Crystal; Symmetry; Case; Theory; Remark; Result
Pt12Mn4B; Im-3m, No. 229; neutral V_Mn, μ_Mn at the Mn-rich limit; ML-DFT (r2SCAN); -; formation energy 2.64 eV
RuCd8Hg7Te8Se8; P1, No. 1; -; ML-r²SCAN+rVV10; -; estimated energy gap 0.00 eV
Si0.5Zr0.4Al0.1O1.95 glass; -; -; ML-r²SCAN+rVV10; a learned potential made the glass; ΔEf -3.23 eV atom⁻¹
Mg3HgS4; P-43m; S on Hg's site; ML-r²SCAN+rVV10 with HSE06 band edges; further charges may be stable; (0/1+) donor level above the valence band 0.99 eV